Estimates for ideal, clean interfaces

formula  theory  remark  work of separation [J/m²]
C2/c LiTa3O8(010) on R-3c GaF3(01-12)  ML-predicted r2SCAN+rVV10  -  1.14
PtSi(011)/AuSn(10-11) interface  ML-predicted r2SCAN+rVV10  -  1.75
Re(0001) coating on B-terminated aluminium diboride-type TiB2(0001)  ML-predicted r2SCAN+rVV10  this method has passed no lab check, and failed one on pairs that react  5.52
Pnma LaRhO3(001) on F-43m GaN(110)  ML-predicted r2SCAN+rVV10  -  2.2
NdPt2(111)/MgAu(111) interface  ML-predicted r2SCAN+rVV10  -  2.52
V2GaC(0001)/Pd(111) interface  ML-predicted r2SCAN+rVV10  -  5.59
RuAl(110) coating on anti-anatase-type Mo2N(001)  ML-predicted r2SCAN+rVV10  this method has passed no lab check, and failed one on pairs that react  3.77
Zr5Te6(10-10)/hexagonal MoTe2(0001) interface  ML-predicted r2SCAN+rVV10  this method failed a lab check: work of separation  0.24
Ti5Se4(110)/Ge(110) interface  ML-predicted r2SCAN+rVV10  this method failed a lab check: work of separation  1.09
TaRu(110)/Li2AgSb(100) interface  ML-predicted r2SCAN+rVV10  this method failed a lab check: work of separation  2.1
CsICl2(10-11)/cubic ZrO2(110) interface  ML-predicted r2SCAN+rVV10  -  0.92
Cr2AlC(0001)/NbSi2(0001) interface  ML-predicted r2SCAN+rVV10  -  5.51